Machine-learning estimates, not calculations

film of antifluorite Rh2P(110) on SiC(110) (F-43m)
functional: ML-predicted r²SCAN+rVV10
remark: this method failed a lab check: work of separation
work per unit area to separate the interface into two free surfaces: 2.73 J/m²

film of tetragonal Ta2Ni(110) on rhombohedral Y6WO12(11-20)
functional: ML-predicted r²SCAN+rVV10
remark: this method failed a lab check: work of separation
work per unit area to separate the interface into two free surfaces: 2.27 J/m²

Pnma TiSi(210) on R-3m RbTbS2(0001)
functional: ML-predicted r²SCAN+rVV10
remark: this method failed a lab check: work of separation
work per unit area to separate the interface into two free surfaces: 0.29 J/m²

Pnma SrIn2O4(100) on P63/mmc InGaO3(0001)
functional: ML-predicted r²SCAN+rVV10
work per unit area to separate the interface into two free surfaces: 2.28 J/m²